# A fitted model's guesses for real and hypothetical materials

## R-3m Bi<sub>2</sub>Te<sub>3</sub>(0001) with a Fm-3m KF(100) overlayer
ML-r2SCAN+rVV10 with HSE06 band edges results
E<sub>v</sub>(KF) - E<sub>v</sub>(Bi<sub>2</sub>Te<sub>3</sub>): -2.7 eV

## Ca3BeS4 (I-42m), S migration by the interstitial mechanism, path: the easiest
ML-HSE06 on a learned potential's paths results
diffusion barrier: 0.6 eV

## amorphous In55Ga20Mg20Zn5 oxide
ML-r2SCAN+rVV10 results
remark: a learned potential made the glass
formation energy E<sub>f</sub>: -2.0 eV/atom

## amorphous Hf81Si11N8 oxide
ML-r2SCAN+rVV10 results
remark: a learned potential made the glass
elastic modulus (E): 137 GPa

## amorphous SiO<sub>2</sub>/HfO<sub>2</sub> interface modified by an oxide layer of 50 at.% Ta and 50 at.% Tm on a cation basis
ML-DFT-r2SCAN results
remark: a learned potential made the glass; this method failed a lab check; the HfO2 is largely crystalline
threshold-voltage change (ΔV<sub>TH</sub>): -0.08 V

## Na2HgO2 (I4/mmm), F on O's site, in the growth that favours it most
ML-r2SCAN with HSE06 band edges results
remark: further charges may be stable
defect formation energy with E<sub>F</sub> halfway between the VBM and CBM: 1.4 eV

## Pm-3m MgAu(111) on a Pnnm InS(010) substrate, coincidence cell 2
ML-r2SCAN+rVV10 with HSE06 band edges results
remark: this method failed a lab check
barrier height Φ<sub>Bn</sub>: 0.9 eV

## amorphous Ni–Al–Zr (45 at.% Ni, 31 at.% Al and 24 at.% Zr)
ML-DFT-r2SCAN results
remark: a learned potential made the glass
mass density: 6.4 g cm⁻³

## AgNbO<sub>3</sub>/LaY<sub>0.25</sub>Al<sub>0.75</sub>O<sub>3</sub> interface, coherently strained to (001)-oriented BaZrO<sub>3</sub>
an ML model of a dielectric-dependent hybrid with spin–orbit coupling results
remark: this method failed a lab check
E<sub>c</sub>(LaAl<sub>0.75</sub>Y<sub>0.25</sub>O<sub>3</sub>) - E<sub>c</sub>(AgNbO<sub>3</sub>): 3.0 eV

## As<sub>3</sub>N<sub>5</sub> (C2/c), nitrogen self-interstitial
ML-r2SCAN with HSE06 band edges results
remark: further charges may be stable
(+/0) defect level above the top of the valence band: 1.3 eV

## IrPtSb4 (P21/c)
ML-DFT-r2SCAN results
modulus of elasticity in shear: 63 GPa

## 1L-α-In<sub>2</sub>Se<sub>3</sub> (octahedral In down) on a VN(100) electrode
ML-r2SCAN+rVV10 with HSE06 band edges results
remark: this method failed a lab check
barrier height Φ<sub>Bn</sub>: -0.5 eV